{"formula": "monoclinic ZrNbCo2", "sg": "P21/m, monoclinic", "xc": "ML-r2SCAN", "CIELAB lightness": 80.1}